| Compound | Space group | Method | Predicted VBM–CBM gap [eV] |
|---|---|---|---|
| Lu2Ca3O6 | C2/m | ML-DFT-r2SCAN | 4.27 |